Neural-network predictions for known or invented materials.

When cubic Ca₄Mg₄Fe₃H₂₂ (P4̄3m) (temperature: 300) is calculated with ML-DFT-r2SCAN, the isotropic average of the lattice thermal conductivity tensor at 300 K without isotopic disorder (phonon Boltzmann equation, r2SCAN meta-GGA) is 6.2 W/(m·K).
We ran ML-DFT-r2SCAN on monoclinic LiMg₂InS₄ (P2₁/c) and found that its isotropic average of the lattice thermal conductivity tensor at 300 K without isotopic disorder (phonon Boltzmann equation, r2SCAN meta-GGA) is 5.6 W/(m·K).
We ran ML-DFT-r2SCAN on rhombohedral La₂MgPtS₆ (R3̄) (at 300 kelvin) and found that its lattice thermal conductivity κ_pure of isotopically pure material is 1.47 W/(m·K).
We ran ML-r²SCAN+rVV10 on monoclinic CaSnS₂ (P2₁/c) and found that its isotropic average of the lattice thermal conductivity tensor at 300 K without isotopic disorder (phonon Boltzmann equation, r2SCAN meta-GGA) is 2.51 W/(m·K).
When orthorhombic C₇H₆N₂O₂S (Pna2₁) (at 300 kelvin) is calculated with ML-DFT-r2SCAN, the lattice thermal conductivity κ_pure of isotopically pure material is 1.43 W/(m·K).
We ran ML-r²SCAN+U on rhombohedral Ba₂Fe(BO₃)₂ (R3̄m) (at 300 kelvin) and found that its lattice thermal conductivity κ_pure of isotopically pure material is 2.40 W/(m·K).
When monoclinic HgZn₂Te₃ (Cc) is calculated with ML-r²SCAN+rVV10, the isotropic average of the lattice thermal conductivity tensor at 300 K without isotopic disorder (phonon Boltzmann equation, r2SCAN meta-GGA) is 1.76 W/(m·K).
When BaSr5O6 (C2/m) is calculated with ML-DFT-r2SCAN, the isotropic average of the lattice thermal conductivity tensor at 300 K without isotopic disorder (phonon Boltzmann equation, r2SCAN meta-GGA) is 4.5 W/(m·K).
We ran ML-DFT-r2SCAN on trigonal Na₃BiCl₆ (P3̄1c) (at 300 kelvin) and found that its lattice thermal conductivity κ_pure of isotopically pure material is 0.67 W/(m·K).
We ran ML-r²SCAN+U on NiTe6S13 (R-3) (at 300 K) and found that its lattice thermal conductivity κ_pure of isotopically pure material is 1.14 W/(m·K).
We ran ML-DFT-r2SCAN on orthorhombic CsBiS₂ (Amm2) (temperature: 300) and found that its isotropic average of the lattice thermal conductivity tensor at 300 K without isotopic disorder (phonon Boltzmann equation, r2SCAN meta-GGA) is 0.69 W/(m·K).
We ran ML-DFT-r2SCAN on trigonal Li₃Ca₂PN₄ (P3̄m1) (temperature: 300) and found that its isotropic average of the lattice thermal conductivity tensor at 300 K without isotopic disorder (phonon Boltzmann equation, r2SCAN meta-GGA) is 7.4 W/(m·K).
We ran ML-DFT-r2SCAN on trigonal NaLuMg₆S₈ (P3̄m1) (temperature: 300) and found that its isotropic average of the lattice thermal conductivity tensor at 300 K without isotopic disorder (phonon Boltzmann equation, r2SCAN meta-GGA) is 9.9 W/(m·K).
We ran ML-DFT-r2SCAN on triclinic AlIn₈Ga₇P₁₆ (P1̄) (at 300 kelvin) and found that its lattice thermal conductivity κ_pure of isotopically pure material is 30.1 W/(m·K).
We ran ML-r²SCAN+rVV10 on orthorhombic CsBi₃S₅ (Pnma) and found that its isotropic average of the lattice thermal conductivity tensor at 300 K without isotopic disorder (phonon Boltzmann equation, r2SCAN meta-GGA) is 0.79 W/(m·K).
When rhombohedral Ga₁₆Al₁₅Ge₂As₃₁ (R3m) is calculated with ML-DFT-r2SCAN, the isotropic average of the lattice thermal conductivity tensor at 300 K without isotopic disorder (phonon Boltzmann equation, r2SCAN meta-GGA) is 25.4 W/(m·K).
When monoclinic PrBiZr₂O₇ (Cc) (temperature: 300) is calculated with ML-DFT-r2SCAN, the isotropic average of the lattice thermal conductivity tensor at 300 K without isotopic disorder (phonon Boltzmann equation, r2SCAN meta-GGA) is 1.09 W/(m·K).
When monoclinic Bi₂CuCoO₆ (P2₁/m) (at 300 kelvin) is calculated with ML-r²SCAN+U, the lattice thermal conductivity κ_pure of isotopically pure material is 3.10 W/(m·K).
When orthorhombic CsAl₃GeAs₂ (Ama2) (temperature: 300) is calculated with ML-DFT-r2SCAN, the isotropic average of the lattice thermal conductivity tensor at 300 K without isotopic disorder (phonon Boltzmann equation, r2SCAN meta-GGA) is 2.55 W/(m·K).
We ran ML-r²SCAN+rVV10 on PdGa2Se4 (I4/m) (temperature: 300) and found that its isotropic average of the lattice thermal conductivity tensor at 300 K without isotopic disorder (phonon Boltzmann equation, r2SCAN meta-GGA) is 8.5 W/(m·K).
We ran ML-DFT-r2SCAN on MgAl2SnO6 (R3) (at 300 K) and found that its lattice thermal conductivity κ_pure of isotopically pure material is 14.8 W/(m·K).
We ran ML-r²SCAN+U on orthorhombic V₈Si₃O₁₆ (C222₁) (at 300 kelvin) and found that its lattice thermal conductivity κ_pure of isotopically pure material is 12.6 W/(m·K).
We ran ML-DFT-r2SCAN on MgTe4O9 (Pmmn) and found that its isotropic average of the lattice thermal conductivity tensor at 300 K without isotopic disorder (phonon Boltzmann equation, r2SCAN meta-GGA) is 1.75 W/(m·K).
We ran ML-r²SCAN+D4 on trigonal SrOS (P3̄m1) and found that its isotropic average of the lattice thermal conductivity tensor at 300 K without isotopic disorder (phonon Boltzmann equation, r2SCAN meta-GGA) is 4.7 W/(m·K).